Machine-learning estimates, not calculations

- P63mc Ru7B3(0001) on P6/mmm LaCu2(10-10): ML-predicted r²SCAN+rVV10 work of separation per unit area 3.86 J m⁻²